1. pentalithium aluminate (Li₅AlO₄) (Pbca), F_O: ML-r2SCAN with HSE06 band edges (remark: further charges may be stable) charge-state transition level (−1/0) referenced to the VBM 5.92 eV
2. Cs₂NaErCl₆ (Fm3̄m), Zr_Er: ML-r2SCAN+rVV10 with HSE06 band edges (remark: further charges may be stable; 4f levels left out) charge-state transition level (−1/0) referenced to the VBM 5.72 eV
3. AlZnCd₂GaSe₆ (P3̄m1), Mg_Al: ML-r2SCAN with HSE06 band edges (remark: further charges may be stable) charge-state transition level (−1/0) referenced to the VBM 0.31 eV
4. Ba₂MgBiSb (Cmc2₁), Li_Mg: ML-hybrid DFT (HSE06) (remark: further charges may be stable) charge-state transition level (−1/0) referenced to the VBM 0.01 eV
5. SrP₃ (C2/m), As_P: ML-DD-RSH-CAM (remark: further charges may be stable) charge-state transition level (−1/0) referenced to the VBM 1.12 eV
6. Cu2ZnSiTe4 (I-42m), P on Si's site: ML-hybrid DFT (HSE06) (remark: further charges may be stable) charge-state transition level (−1/0) referenced to the VBM 0.81 eV
7. La₂CuGaSe₅ (Cmc2₁), Mg_La: ML-hybrid DFT (HSE06) (remark: further charges may be stable) charge-state transition level (−1/0) referenced to the VBM 0.13 eV
8. Li₂MgSiS₄ (Pmn2₁), V_Li: ML-r2SCAN with HSE06 band edges (remark: further charges may be stable) charge-state transition level (−1/0) referenced to the VBM 1.16 eV
9. CaAs2O6 (P-31m), C on O's site: ML-r2SCAN with HSE06 band edges (remark: further charges may be stable) charge-state transition level (−1/0) referenced to the VBM 4.16 eV
10. LiSi₃N₄ (Pbcn), Nᵢ: ML-hybrid DFT (HSE06) (remark: further charges may be stable) charge-state transition level (−1/0) referenced to the VBM 2.61 eV
11. BiScS3 (R3m), S on Bi's site: ML-r2SCAN+rVV10 with HSE06 band edges (remark: further charges may be stable) charge-state transition level (−1/0) referenced to the VBM 0.57 eV
12. CsRbSc₂O₄ (P6̄m2), Rb_Cs: ML-r2SCAN+rVV10 with HSE06 band edges (remark: further charges may be stable) charge-state transition level (−1/0) referenced to the VBM 3.94 eV
13. AuScN₂ (Pna2₁), Al_Sc: ML-hybrid DFT (HSE06) (remark: further charges may be stable) charge-state transition level (−1/0) referenced to the VBM 2.41 eV
14. zinc monoxide (ZnO) (R3m), Be_Zn: ML-hybrid DFT (HSE06) (remark: further charges may be stable) charge-state transition level (−1/0) referenced to the VBM 3.33 eV
15. AgCd2AlTe4 (I-42m), Cr on Al's site: ML-DD-RSH-CAM (remark: further charges may be stable) charge-state transition level (−1/0) referenced to the VBM 0.75 eV
16. zinc diphosphide (ZnP₂) (P4₃2₁2), Ge_P: ML-DD-RSH-CAM (remark: further charges may be stable) charge-state transition level (−1/0) referenced to the VBM 0.92 eV
17. InGa₂Sb₃ (Cc), Fe_Ga: ML-hybrid DFT (HSE06) (remark: further charges may be stable) charge-state transition level (−1/0) referenced to the VBM 0.08 eV
18. Ba₆SrZr(BO₃)₆ (R3̄), Ni_Sr: ML-DD-RSH-CAM (remark: further charges may be stable) charge-state transition level (−1/0) referenced to the VBM 5.56 eV
19. BaMg2Bi2 (P-3m1), Ni on Mg's site: ML-r2SCAN+rVV10 with HSE06 band edges (remark: further charges may be stable) charge-state transition level (−1/0) referenced to the VBM 0.45 eV
20. Cu2CdSiSe4 (Pmn21), Al on Si's site: ML-hybrid DFT (HSE06) (remark: further charges may be stable) charge-state transition level (−1/0) referenced to the VBM 0.06 eV
21. Cd5OS4 (R3m), Cd vacancy: ML-hybrid DFT (HSE06) (remark: further charges may be stable) charge-state transition level (−1/0) referenced to the VBM 1.14 eV
22. Ag₃NbSe₂O₂ (Cmm2), W_Nb: ML-r2SCAN+rVV10 with HSE06 band edges (remark: further charges may be stable) charge-state transition level (−1/0) referenced to the VBM 1.91 eV
23. Li₅AlS₄ (P2₁/m), Alᵢ: ML-r2SCAN with HSE06 band edges (remark: further charges may be stable) charge-state transition level (−1/0) referenced to the VBM 3.56 eV
24. RhAsTeO₆ (P3̄1c), Ti_As: ML-r2SCAN with HSE06 band edges (remark: further charges may be stable) charge-state transition level (−1/0) referenced to the VBM 0.49 eV
25. Cu2MgGeTe4 (I-42m), Cr on Mg's site: ML-r2SCAN+rVV10 with HSE06 band edges (remark: further charges may be stable) charge-state transition level (−1/0) referenced to the VBM 0.73 eV
26. Cs₂Bi₆MoWO₁₆ (P1), N_O: ML-r2SCAN with HSE06 band edges (remark: further charges may be stable) charge-state transition level (−1/0) referenced to the VBM 1.12 eV
27. Ru2Si3 (Pbcn), Ni on Si's site: ML-r2SCAN with HSE06 band edges (remark: further charges may be stable) charge-state transition level (−1/0) referenced to the VBM 0.36 eV
28. ScNiBi (F4̄3m), V_Bi: ML-r2SCAN with HSE06 band edges (remark: further charges may be stable) charge-state transition level (−1/0) referenced to the VBM 0.15 eV
29. AgCa₄(BO₃)₃ (Ama2), V_O: ML-DD-RSH-CAM (remark: further charges may be stable) charge-state transition level (−1/0) referenced to the VBM 5.49 eV
30. BaSr₂AlO₄F (I4/mcm), Fe_Al: ML-hybrid DFT (HSE06) (remark: further charges may be stable) charge-state transition level (−1/0) referenced to the VBM 3.89 eV
31. Sc₃InTe₆ (Cmc2₁), In_Te: ML-hybrid DFT (HSE06) (remark: further charges may be stable) charge-state transition level (−1/0) referenced to the VBM 0.96 eV
32. BN (P63mc), Be on B's site: ML-DD-RSH-CAM (remark: further charges may be stable) charge-state transition level (−1/0) referenced to the VBM 0.68 eV